Surrogate-model predictions for materials that may not exist (not first-principles results):

Fm-3m ZrC(100) on P-31m Ta2N(11-2-1)
functional: ML-r²SCAN+rVV10
remark: this method failed a lab check
work of separation: 3.30 J/m²

tetragonal LaNiGe (I41md)
functional: ML-DFT-r2SCAN
phonon-limited resistivity at 300 K: 115 μΩ cm

Li2Mo8C9 (I4cm)
functional: ML-DFT-r2SCAN
estimated band gap: 0.00 eV

Fm-3m Ag(100) on R-3c Ga2O3(0001)
functional: ML-r²SCAN+rVV10
remark: this method failed a lab check
work of separation: 1.16 J/m²